Neural-network predictions for materials that may not exist (not simulated directly)

## melt-quenched amorphous S0.79As0.13Te0.08
ML-r²SCAN+D3 results
remark: a learned potential made the glass
estimated bandgap without tail states: 1.90 eV

## tetragonal Sb2Se2S (P-421m), Cl_S, under the most favorable growth conditions for the defect
ML-r²SCAN+rVV10 with HSE06 band edges results
remark: further charges may be stable
formation energy for EF in the middle of the band gap: 0.10 eV

## Cu(001) on MoB(112) (α-MoB structure)
ML-r²SCAN+rVV10 results
remark: this method failed a lab check
interface separation energy: 3.60 J m⁻²

## cubic BaSnO3(110) with a hexagonal NbN(10-10) overlayer
ML-r²SCAN+rVV10 with HSE06 band edges results
remark: this method failed a lab check
ΦBn: -0.49 eV

## BaSi(PO4)2 (C2/c), (111) surface, from the bulk band edges
ML-r2SCAN results
ionization potential (IP): 7.92 eV

## hexagonal La6RhSn2 (P-62m)
ML-r2SCAN results
Drude plasma energy ħΩ_p: 1.86 eV

## orthorhombic Mg2(BO3)F (Pnma), Cu_Mg
ML-r²SCAN with HSE06 band edges results
remark: further charges may be stable
acceptor ionization energy (0/−): 4.22 eV

## orthorhombic Fe3Ag5 (Amm2)
ML-r2SCAN results
Drude plasma energy ħΩ_p: 5.70 eV

## cubic LaAlO3(110) with a cubic CoSi2(111) overlayer
ML-r²SCAN+rVV10 with HSE06 band edges results
remark: this method failed a lab check
ΦBn: 0.63 eV

## CoP2 (P21/c), Sn on P's site
ML-r²SCAN with HSE06 band edges results
remark: further charges may be stable
acceptor ionization energy (0/−): 0.10 eV

## rhombohedral Cs2Pd3SnSe6 (R-3m)
ML-r²SCAN+rVV10 results
CBM effective mass: 0.51 m_e

## NbNi6Al (Fm-3m)
ML-r2SCAN results
bulk modulus B0: 219 GPa